Crystal; Symmetry; Theory; Cohesive energy including spin-orbit coupling [eV atom⁻¹]
Ba-Bi compound Ba₅Bi₃; No. 140; ML-DFT-r2SCAN; 3.08
rubidium gold silicide Rb₃AuSi₄; No. 59; ML-DFT-r2SCAN; 3.23
Pd-Au-Al compound PdAuAl₂; No. 166; ML-DFT-r2SCAN; 4.33
C₃S₈; No. 148; ML-DFT-r2SCAN; 3.96
ZrNbSc6; P4/mmm; ML-DFT-r2SCAN; 4.44
barium gallium antimonide Ba₆Ga₂Sb; No. 71; ML-DFT-r2SCAN; 2.78
Pd2NiIr3As4; C2; ML-DFT-r2SCAN; 4.60
In8SeS5Cl6; Cm; ML-r2SCAN+rVV10; 3.20
tin vanadium sulfide SnV₄S₈; No. 216; ML-r2SCAN+rVV10; 4.65
KAgHfSeS₂; No. 11; ML-DFT-r2SCAN; 4.38
Y-Cu-Sn compound Y₂CuSn₆; No. 65; ML-DFT-r2SCAN; 3.77
RbH₂SI; No. 51; ML-r2SCAN+rVV10; 2.72
HfZr₂NiIr₂Ga₃; No. 38; ML-DFT-r2SCAN; 5.61
Y₂ZrNb₁₄Al₂Mo; No. 123; ML-DFT-r2SCAN; 5.83
Y₆Mg₆Ga₃SiPd₂₄; No. 59; ML-DFT-r2SCAN; 4.50
Sc₂Hf₂CSb₂; No. 139; ML-DFT-r2SCAN; 5.52